Estimates, from a fitted model

# ML-estimated enthalpy of formation [eV/atom]; ML-estimated thermal conductivity [W/(cm K)]; ML-estimated Debye temperature [K]; ML-estimated volume per atom [Å³]; ML-estimated fusion temperature [K]
Sn2Li = -0.25 0.25 210 23.5 669
GdVC2 = -0.54 0.17 520 12.60 2460
Bi1.61Sb0.39Pt = -0.34 0.044 200 24.7 1080
ZnN2 = 0.12 0.074 410 12.82 1004
CRb = 0.00 0.021 160 29.5 869
Ge2O7Sm2 = -2.91 0.026 440 13.20 1765
HfSi3 = -0.46 0.26 480 15.89 1716
PdCs2Br4 = -1.44 0.0079 110 41.8 734
CdAg2O2 = -0.62 0.019 200 14.94 1132
Mo2Tb = 0.01 0.23 260 19.70 1981
CuCrO3 = -1.55 0.044 510 9.66 1382
WBaO3 = -2.59 0.43 410 13.35 2161
Ge3Pt2 = -0.38 0.20 250 17.14 1153
Cs2NaCeF6 = -3.58 0.010 250 19.42 1193
YIO = -3.02 0.035 220 24.0 1705
HgGeSe3 = -0.32 0.0073 170 26.2 867